# Neural-network predictions for materials that may not exist (not first-principles results)

In3GaSb4 (P-43m, no. 215), vacancy on the Ga sublattice (VGa), in the growth that favours it most | ML-r2SCAN+rVV10 with HSE06 band edges (remark: further charges may be stable) | E_form (EF at midgap) 2.0 eV
Bi2Te2Se (R-3m, no. 166), P at the Se position (PSe), in the growth that favours it most | ML-r2SCAN+rVV10 with HSE06 band edges (remark: further charges may be stable) | E_form (EF at midgap) 0.8 eV
Mg2CdTe3 (Cc), In on Mg's site | an ML model of the study of a defect (r2SCAN+rVV10, against HSE06's band edges, with one trapped carrier's self-interaction removed) (remark: further charges may be stable) | E_f(defect) at EF = (EV + EC)/2 for the most favorable chemical potentials 0.2 eV
SiC (P63mc), Bi on Si's site | an ML model of the study of a defect (r2SCAN, against HSE06's band edges, with one trapped carrier's self-interaction removed) (remark: further charges may be stable) | E_f(defect) at EF = (EV + EC)/2 for the most favorable chemical potentials 5.2 eV